Estimates from a network trained on simulations for possibly hypothetical materials (not simulated directly)

VSi23O48 [C2]
functional: ML-PBEsol+U
static εr: 4.89

Be₂Zn₇Hg₇Te₈Se₈ [C2/m]
functional: ML-DFT-r2SCAN
static εr: 15.7

Rb4LiP3O11 [Pmma]
functional: ML-DFT-r2SCAN
static εr: 6.14

KSc₆As₂S₈ [P1]
functional: ML-DFT-r2SCAN
static εr: 17.6